Surrogate-model predictions

When Y in interstitial configuration with charge +3 in GaSb (zinc-blende) is calculated with ML-HSE06, the kinetic barrier to long-range diffusion is 1.57 eV.
When Ni_int with charge +1 in WSe2 (P63/mmc) (bulk 2H) is calculated with ML-estimated r2SCAN, the kinetic barrier to long-range diffusion is 0.85 eV.
We ran ML-estimated r2SCAN on the Ti_Si-V_Si pair in the -1 charge state in Si (Fd-3m) (diamond-cubic) and found that its energy barrier for diffusion (excluding formation) is 1.8 eV.
We ran estimated r2SCAN on Zr interstitial in charge state 0 in Al2O3 (C2/m) (θ-phase) and found that its migration barrier is 0.61 eV.
We ran ML-estimated r2SCAN on vacancy-assisted C on O sites (with V_O) in charge state -2 in Sc2O3 (Ia-3) (bixbyite) and found that its migration energy is 2.99 eV.
We ran estimated r2SCAN on the interstitial Ge atom, q = +2 in wurtzite BeO and found that its diffusion barrier is 1.4 eV.
When interstitial Hf diffusion in BAs (F-43m) (zinc-blende, charge 0) is calculated with ML-estimated r2SCAN, the activation energy for migration is 2.7 eV.
When Ag on interstitial sites in the 0 charge state in diamond is calculated with ML-estimated r2SCAN, the migration barrier is 1.78 eV.
We ran estimated r2SCAN on Si_Zn + V_Zn complex in the -2 charge state in ZnSe (F-43m) (zinc-blende) and found that its migration barrier is 1.59 eV.
When diffusing Ru interstitials [+1] in InGaAs2 (P-4m2) (ordered zinc-blende) is calculated with surrogate HSE06, the hopping barrier for long-range diffusion is 0.59 eV.
We ran surrogate r2SCAN on interstitial Sb [+5] in YOF (R-3m) (rhombohedral) and found that its migration barrier is 3.04 eV.
When Sn on the C site paired with a C vacancy in rock-salt TaC is calculated with ML-predicted r2SCAN, the diffusion barrier is 4.86 eV.
We ran ML-predicted HSE06 on N in interstitial configuration in charge state -1 in HfO2 (Pca21) (polar orthorhombic) and found that its migration enthalpy is 1.11 eV.
We ran surrogate r2SCAN on interstitial Ta atoms in the +3 charge state in rhombohedral LaAlO3 and found that its rate-limiting migration barrier is 2.74 eV.
We ran estimated r2SCAN on interstitial Ag diffusion in MgO (Fm-3m) (rock-salt, charge 0) and found that its diffusion barrier is 0.29 eV.
We ran estimated HSE06 on Ru atom at an interstitial site in charge state +3 in 4H-SiC and found that its migration barrier is 3.06 eV.
When Be migration by the interstitial mechanism in BN (F-43m) (zinc-blende, charge 0) is calculated with estimated HSE06, the hopping barrier for long-range diffusion is 1.31 eV.
We ran ML-r2SCAN on interstitial Ta atoms, q = +3 in Cu2O (Pn-3m) (cuprite) and found that its long-range migration barrier is 0.95 eV.
We ran estimated r2SCAN on Bi_int, q = 0 in SiGe (ordered zinc-blende) and found that its hopping barrier for long-range diffusion is 1.47 eV.
We ran estimated r2SCAN on substitutional Cu on the Zn sublattice diffusing with a Zn vacancy with charge -3 in zinc-blende ZnS and found that its migration barrier is 1.36 eV.
We ran ML-predicted HSE06 on interstitial Zr [+2] in InP (F-43m) (zinc-blende) and found that its rate-limiting migration barrier is 1.59 eV.
When Ge atom at an interstitial site in the 0 charge state in zinc-blende CdTe is calculated with surrogate r2SCAN, the activation energy for migration is 0.6 eV.
When Cu_N + V_N complex in WC-type TaN is calculated with estimated r2SCAN, the energy barrier for diffusion (excluding formation) is 4.55 eV.
When Mn atom at an interstitial site with charge +3 in ZrO2 (tetragonal) is calculated with ML-estimated r2SCAN, the migration enthalpy is 1.72 eV.